Approximate values from a learned model for real and hypothetical materials.

With ML-r²SCAN, we obtain for a V₅Si₃/6H-SiC(0001) Schottky contact an energy per unit interface area of 2.70 J m-2.

With ML-r²SCAN, we obtain for LaYC(001) surface (C2/m, #12) a workfunction of 3.06 eV.

With ML-r²SCAN, we obtain for a LaSi₂/GaN(0001̄) Schottky contact an energy per unit interface area of 0.49 J m-2.

Calculations on Sr₅P₈ (C2/m, #12) with ML-r²SCAN yield a K0 of 49.7 GPa.

With ML-HSE, we obtain for Ba4Sr3Ge2S9 (P-1) an ε∞ of 4.81.

Calculations on amorphous Ni65Si35 oxide with ML-r2SCAN+rVV10 (remark: a learned potential made the glass) yield a modulus of elasticity in tension of 87 GPa.

With ML-r²SCAN, we obtain for Y₄Ge₅Si₂ (P2/m, #10) a K0 of 82 GPa.

Calculations on amorphous tantalum aluminum oxide (Ta₀.₉₂Al₀.₀₈O₂.₄₂) with ML-r2SCAN+rVV10 (remark: a learned potential made the glass) yield a mass density of 7.22 g/cm³.